Machine-learning estimates, not calculations

Crystal & Functional & Remark & Result \\
\hline
Ti$_3$O(0001)/WSe$_2$(0001) interface & estimated r²SCAN+rVV10 & this method failed a lab check: work of separation & separation work 1.53 J/m2 \\
Cmcm Pd3Te2(110) on P63mc CdS(10-10) & estimated r²SCAN+rVV10 & this method failed a lab check: work of separation & separation work 0.78 J/m2 \\
bcc W(110)/ZrPtGe(001) interface & estimated r²SCAN+rVV10 & - & separation work 4.19 J/m2 \\
V$_8$N(110)/In(101) interface & estimated r²SCAN+rVV10 & - & separation work 2.93 J/m2 \\
Al(111)/Sr$_3$GaN$_3$(0001) interface & estimated r²SCAN+rVV10 & this method failed a lab check: work of separation & separation work 1.63 J/m2 \\
K(110)/Si-terminated Mo$_5$Si$_3$(110) interface & estimated r²SCAN+rVV10 & this method has passed no lab check, and failed one on pairs that react & ideal work of separation (W$_{sep}$) 1.09 J/m2 \\
LaRh$_2$(110)/Dy$_2$O$_3$(110) interface & estimated r²SCAN+rVV10 & this method failed a lab check: work of separation & separation work 1.86 J/m2 \\
Y$_2$BiO$_2$(001)/ScGe$_2$(010) interface & estimated r²SCAN+rVV10 & - & separation work 3.06 J/m2 \\